Estimated by a model fitted to DFT

formula; method; remark; result
P63/mmc GaS(0001) on top of P63/mmc K3Sb(10-10); ML-estimated r2SCAN+rVV10; -; work of interfacial separation 0.29 J/m2
Fm-3m Pb(100) on top of Pm-3m PdCu3(110); ML-estimated r2SCAN+rVV10; -; work of interfacial separation 2.39 J/m2
Fm-3m VH2(110) on P63/mcm Y5Ge3(0001); ML-estimated r2SCAN+rVV10; -; work of interfacial separation 2.32 J/m2
Pm-3m FeNi3(100) on top of Pm-3m HfRu(100); ML-estimated r2SCAN+rVV10; -; work of interfacial separation 4.73 J/m2
Fm-3m PaN(100) on top of I4/mmm Ba2ZrS4(001); ML-estimated r2SCAN+rVV10; this method failed a lab check: work of separation; work of interfacial separation 1.16 J/m2
Pm-3m YMg(110) on top of I4/mmm Rb2HgO2(001); ML-estimated r2SCAN+rVV10; this method failed a lab check: work of separation; work of interfacial separation 0.34 J/m2
Pm-3m CsCl(100) on top of Pnma SrHfO3(010); ML-estimated r2SCAN+rVV10; -; work of interfacial separation 0.63 J/m2
Fm-3m TaC(100) on Pnma LaYO3(001); ML-estimated r2SCAN+rVV10; this method failed a lab check: work of separation; work of interfacial separation 1.52 J/m2
Fd-3m PrMg2(111) on top of F-43m InP(110); ML-estimated r2SCAN+rVV10; this method failed a lab check: work of separation; work of interfacial separation 2.06 J/m2
P63mc MoN(10-10) on P4/nmm PaAs2(001); ML-estimated r2SCAN+rVV10; -; work of interfacial separation 2.1 J/m2
Ni(001)/ZnGa2O4(001) interface; ML-estimated r2SCAN+rVV10; this method failed a lab check: a work of adhesion's change between two substrates; work of separation (WoS) 1.73 J/m2
Fm-3m NiSi2(111) on top of R-3m TlSbTe2(0001); ML-estimated r2SCAN+rVV10; this method failed a lab check: work of separation; work of interfacial separation 0.46 J/m2
Fd-3m LaPt2(110) on top of R-3m Bi3Se4(0001); ML-estimated r2SCAN+rVV10; -; work of interfacial separation 1.8 J/m2
I41/amd Mo2N(100) on Pmn21 Cu2MgSiSe4(010); ML-estimated r2SCAN+rVV10; this method failed a lab check: work of separation; work of interfacial separation 1.35 J/m2
P4/nmm InBi(102) on top of P63/mmc Mg(10-10); ML-estimated r2SCAN+rVV10; -; work of interfacial separation 0.98 J/m2
Cmcm BaPd(111) on top of Immm RbO(011); ML-estimated r2SCAN+rVV10; this method failed a lab check: work of separation; work of interfacial separation 0.35 J/m2
Pm-3m SrTl(110) on Fd-3m LaNi2(100); ML-estimated r2SCAN+rVV10; -; work of interfacial separation 1.72 J/m2
Pm-3m PaIr3(100) on top of Pm-3m BaNbO3(110); ML-estimated r2SCAN+rVV10; -; work of interfacial separation 2.32 J/m2
Pm-3m BaZrO3(110) on top of P42/nmc ZrO2(100); ML-estimated r2SCAN+rVV10; -; work of interfacial separation 1.59 J/m2
Pnma SrNbO3(100) on top of F-43m SiGe(110); ML-estimated r2SCAN+rVV10; this method failed a lab check: work of separation; work of interfacial separation 1.94 J/m2
P63/mmc WB2(0001) on top of Cmcm ZrTe5(010); ML-estimated r2SCAN+rVV10; -; work of interfacial separation 1.98 J/m2
Pnma Ir2Si(010) on top of Pm-3m Ba3SnO(100); ML-estimated r2SCAN+rVV10; -; work of interfacial separation 2.07 J/m2
I4/m Ti4O5(100) on top of Cmcm InVO4(010); ML-estimated r2SCAN+rVV10; this method failed a lab check: work of separation; work of interfacial separation 2.54 J/m2
R-3m PtCoO2(01-12) on top of I4/mmm VNi3(101); ML-estimated r2SCAN+rVV10; -; work of interfacial separation 4.11 J/m2